Approximate values from a learned model (not simulated directly)

Within ML-r2SCAN meta-GGA, Hf1 Pt12 Ta9 V5 Zr3 (space group #6) is found to have a r2SCAN plasma frequency of 2.4 eV.
Hf3 P8 U4 (space group #166) was studied in ML-r2SCAN meta-GGA, where its G equals 62 GPa.
La4 Rh3(211) surface (space group #220) was studied in ML-r2SCAN+rVV10, where its surface energy σ equals 1.1 J m-2.
Within ML-r2SCAN meta-GGA, amorphous SiO2/HfO2 with an oxide layer of 50% Ge and 50% Pm (remark: a learned potential made the glass; this method failed a lab check; the HfO2 is largely crystalline) is found to have a ΔVT of -0.29 V.